Learned estimates of DFT results for possibly hypothetical materials.

[ML-r2SCAN+rVV10 with HSE06 band edges] Fm-3m SrS(100) on I4/mmm Sr4P2O(001), fit 2: conduction band lineup (SrS measured from Sr4P2O) = 0.07 eV
[ML-DFT-r2SCAN] SrCo2Ge2 [P213, #198]: density of states at the Fermi level = 0.354 per eV per atom